Learned estimates of DFT results for materials that may not exist:

[an ML model of a dielectric-dependent hybrid + SOC] NaTaO3/BiAlO3 heterojunction, (001) orientation, at the in-plane lattice constant of Ba0.5Sr0.5Sn0.25Ge0.75O3 (remark: this method failed a lab check): electron barrier from the first layer into the second = -0.67 eV